Crystal	Space group	Theory	Estimated bandgap energy [eV]
CdGa2Se4	I4/m	ML-G0W0 with spin-orbit coupling	2.60